Estimates for ideal, clean interfaces

crystal & functional & remark & ideal work of separation [J m⁻²] \\
\hline
film of Mo(110) on wurtzite-structured BeO(11$\bar{2}$0) & ML-estimated r2SCAN+rVV10 & this method failed a lab check: a work of adhesion's change between two substrates & 1.31 \\
film of TiSi(210) [Pnma] on Nb$_3$S$_4$(10$\bar{1}$0) [P6$_3$/m] & ML-estimated r2SCAN+rVV10 & - & 1.61 \\
film of K$_2$SnCl$_6$(110) [Fm$\bar{3}$m] on Rb$_2$TeCl$_6$(110) [Fm$\bar{3}$m] & ML-estimated r2SCAN+rVV10 & - & 0.34 \\
Pnma LaAsTe(100) on P63mc CdSe(10-10) & ML-estimated r2SCAN+rVV10 & - & 0.79 \\
Cmcm Fe3Al2Si4(010) on P-6m2 WC(10-11) & ML-estimated r2SCAN+rVV10 & - & 4.33 \\
film of TbAs(100) [Fm$\bar{3}$m] on CdGeAs$_2$(100) [I$\bar{4}$2d] & ML-estimated r2SCAN+rVV10 & this method failed a lab check: work of separation & 0.95 \\
film of YH$_2$(111) [Fm$\bar{3}$m] on Hf$_2$S(10$\bar{1}$0) [P6$_3$/mmc] & ML-estimated r2SCAN+rVV10 & - & 1.5 \\
film of RbNdO$_2$(0001) [R$\bar{3}$m] on Ag$_3$PS$_4$(010) [Pmn2$_1$] & ML-estimated r2SCAN+rVV10 & - & 0.5 \\
film of ZrIr$_3$(100) [Pm$\bar{3}$m] on V$_2$AlC(0001) [P6$_3$/mmc] & ML-estimated r2SCAN+rVV10 & - & 6.34 \\
film of GaF$_3$(01$\bar{1}$2) [R$\bar{3}$c] on RbErO$_2$(10$\bar{1}$4) [R$\bar{3}$m] & ML-estimated r2SCAN+rVV10 & - & 0.72 \\
film of CuPd(110) on caesium chloride-structured RuSi(110) & ML-estimated r2SCAN+rVV10 & this method has passed no lab check, and failed one on pairs that react & 3.67 \\
film of HoRh(110) [Pm$\bar{3}$m] on Zr(10$\bar{1}$0) [P6$_3$/mmc] & ML-estimated r2SCAN+rVV10 & - & 3.12 \\
film of SiSe$_2$(010) [Ibam] on AgGaS$_2$(101) [I$\bar{4}$2d] & ML-estimated r2SCAN+rVV10 & - & 0.34 \\
film of NiMnSb(110) [F$\bar{4}$3m] on BaTiO$_3$(11$\bar{2}$0) [R3m] & ML-estimated r2SCAN+rVV10 & this method failed a lab check: work of separation & 1.79 \\
film of Li(110) [Im$\bar{3}$m] on LuMg(110) [Pm$\bar{3}$m] & ML-estimated r2SCAN+rVV10 & - & 1.48 \\
film of CuAu$_3$(110) [Pm$\bar{3}$m] on AlInP$_2$(112) [P$\bar{4}$m2] [zincblende (110)] & ML-estimated r2SCAN+rVV10 & this method failed a lab check: work of separation & 1.9 \\
film of NbTe$_4$(110) [P4/mcc] on MoTe$_2$(0001) [P6$_3$/mmc] & ML-estimated r2SCAN+rVV10 & this method failed a lab check: work of separation & 0.23 \\
film of RhSi(100) [P2$_1$3] on CoSi$_2$(111) [Fm$\bar{3}$m] & ML-estimated r2SCAN+rVV10 & - & 2.64 \\
P42/mnm MoO2(100) on R-3c Al2O3(11-23) & ML-estimated r2SCAN+rVV10 & this method failed a lab check: work of separation & 1.65 \\
film of BaNb$_7$O$_9$(001) [P4/mmm] on Ag(110) [Fm$\bar{3}$m] & ML-estimated r2SCAN+rVV10 & - & 1.06 \\
film of Ti$_2$InN(0001) [P6$_3$/mmc] on Ni$_2$In$_3$(01$\bar{1}$1) [P$\bar{3}$m1] & ML-estimated r2SCAN+rVV10 & - & 3.33 \\
Fm-3m ThN(100) on Fm-3m MgS(100) & ML-estimated r2SCAN+rVV10 & this method failed a lab check: work of separation & 1.66 \\
film of Ni(111) on B-type pentoxide-structured Nb$_2$O$_5$(100) & ML-estimated r2SCAN+rVV10 & this method failed a lab check: a work of adhesion's change between two substrates & 1.33 \\
film of ScGe(001) [Cmcm] on TaO$_2$(110) [P4$_2$/mnm] & ML-estimated r2SCAN+rVV10 & - & 1.68 \\